Neural-network predictions for real and hypothetical materials (not simulated directly)

tetragonal Ba2Ga2O5 (P4/mmm, no. 123); ML-r2SCAN; universal anisotropy index 1.96
Ca6La5In2Ag5Bi2 (I4/mcm); ML-r2SCAN; universal anisotropy index 0.33
Ag2YGaS4 (Pmn21); ML-r2SCAN; universal anisotropy index 0.73
O16H12CdN10S2 (P-1); ML-r²SCAN+rVV10; universal anisotropy index 2.76
trigonal Sr3Sm9Sc2Zn7 (P321, no. 150); ML-r2SCAN; universal anisotropy index 0.29
Pd12P2H5 (Pm); ML-r2SCAN; universal anisotropy index 0.88
triclinic PrHf3Cu2Ag6O13 (P-1, no. 2); ML-r2SCAN; universal anisotropy index 6.4
monoclinic Bi4AsPRh3S10 (C2, no. 5); ML-r2SCAN; universal anisotropy index 0.91